Estimated by a model fitted to DFT

Formula; Space group; System; Functional; Remark; Result
alpha-Al2O3; R-3c; Fe on Al's site next to Zr on Al's site; ML-HSE06 hybrid DFT; shallow levels aren't counted; transition level above valence band (+2/+1) 0.74 eV
4H-silicon carbide; -; gallium–barium complex (Ga_Si–Ba_Si); ML-estimated HSE06 hybrid DFT; shallow levels aren't counted; transition level above valence band (0/-1) 0.97 eV
α-gallium nitride; -; fluorine–niobium complex (F_i–Nb_Ga); estimated HSE06 hybrid DFT; shallow levels aren't counted; transition level above valence band (+1/0) 2.47 eV
ferroelectric orthorhombic hafnium oxide; -; titanium–arsenic complex (Ti_Hf–As_Hf); estimated HSE06 hybrid DFT; shallow levels aren't counted; transition level above valence band (-2/-4) 4.95 eV
monoclinic zirconia; -; potassium–boron complex (K_i–B_Zr); surrogate HSE06 hybrid DFT; shallow levels aren't counted; transition level above valence band (-1/-2) 4.88 eV